Compound & Space group & Method & Electronic band gap at the r2SCAN level without SOC [eV] \\
\hline
Tl$_2$SeI$_2$Br$_4$ & I4/m & ML-r2SCAN & 1.57 \\